monoclinic Ca2In2Bi3 (C2/m), Bi_Ca–Ca_Bi double antisite, charge: 0 by ML-r²SCAN+rVV10 -> energy to exchange two nearby atoms 2.0 eV
Ti4P3 (Cmcm), P and Ti on each other's sites, charge: 0 by ML-r²SCAN -> energy to exchange two nearby atoms 5.3 eV